Machine-learning estimates, not calculations

[ML-r²SCAN+rVV10] Im-3m V(111) on Pm-3n Nb3Au(100): work of separation (WoS) = 4.55 J m-2
[ML-r²SCAN+rVV10] tetragonal NbP(103) on a rhombohedral SmSI(0001) substrate (remark: this method failed a lab check: work of separation): work of separation (WoS) = 0.27 J m-2